orthorhombic ZnCoO<sub>2</sub> (#33) was studied in ML-r2SCAN+U, where its ion-clamped dielectric constant equals 4.5.
Within ML-HSE06 hybrid DFT, BiVO4 (I-4) is found to have an ion-clamped dielectric constant of 4.3.
orthorhombic GaO(OH) (gallium oxyhydroxide) (#20) was studied in ML-HSE06 hybrid DFT, where its ion-clamped dielectric constant equals 3.0.
Pb7Zr3O20 (Pna21) was studied in ML-r2SCAN meta-GGA, where its ion-clamped dielectric constant equals 6.0.
Within ML-r2SCAN meta-GGA, monoclinic Pb<sub>2</sub>Zr<sub>3</sub>O<sub>8</sub> (#12) is found to have an electronic dielectric permittivity ε<sub>el</sub> (r2SCAN meta-GGA) of 4.7.
Ta8O13(SO4)8 (R-3) was studied in ML-r2SCAN meta-GGA, where its ion-clamped dielectric constant equals 3.4.
Within ML-r2SCAN meta-GGA, hexagonal Ca<sub>3</sub>SrNb<sub>2</sub>O<sub>9</sub> (#176) is found to have an ion-clamped dielectric constant of 3.6.
orthorhombic Ra<sub>5</sub>In<sub>4</sub>Rh<sub>6</sub>O<sub>20</sub> (#62) was studied in ML-r2SCAN meta-GGA, where its ion-clamped dielectric constant equals 6.2.
Within ML-r2SCAN meta-GGA, MgCu2O4 (I41/a) is found to have an electronic dielectric permittivity ε<sub>el</sub> (r2SCAN meta-GGA) of 9.
tetragonal Ra<sub>4</sub>U<sub>5</sub>SiO<sub>18</sub> (#83) was studied in ML-r2SCAN+U, where its ion-clamped dielectric constant equals 4.7.
orthorhombic Cu<sub>2</sub>HgSiSe<sub>2</sub>S<sub>2</sub> (#31) was studied in ML-r2SCAN meta-GGA, where its ion-clamped dielectric constant equals 9.
Within ML-r2SCAN meta-GGA, Sc11Al7BN19 (C2/c) is found to have an electronic dielectric permittivity ε<sub>el</sub> (r2SCAN meta-GGA) of 6.8.